Machine-learned estimates follow: all values approximate what the named method would give, and none is a calculation or measurement. Some random noise has been added.

In the case of an interface holding 12.1 hydrogen atoms per square nanometre between RuAl (110) and YOF (0001) (remark: this method failed a lab check: a work of adhesion's change between two substrates), the interfacial work of separation (both surfaces relaxed, impurity retained by the one that binds it more strongly) from ML-r2SCAN+rVV10 is about 0.20 J/m2.
Based on ML-r2SCAN+rVV10, the work of separation (relaxed, with the impurity staying on whichever surface gives the lower energy) for Ti (0001) on HfC (001) with a sheet density of 8.4e14 manganese atoms per cm² between them (remark: this method has passed no lab check, and failed one on pairs that react) is estimated at 4.4 J/m2.
For the work of separation (relaxed, with the impurity staying on whichever surface gives the lower energy) of Ru (0001) in contact with ε-TaN-type TaN (11-20) across an interface containing 13.4 chlorine atoms per square nanometre (remark: this method has passed no lab check, and failed one on pairs that react), ML-r2SCAN+rVV10 yields about 1.4 J/m2.
For a system consisting of the TiN (001)/LiTaO3 (11-20) boundary decorated with magnesium at 1/4 monolayer coverage (remark: not checked against measurements), the ML-DFT (r2SCAN) relaxed work of separation (cost per unit area of detaching the film, with the impurity on the more favourable face) is about 0.9 J/m2.
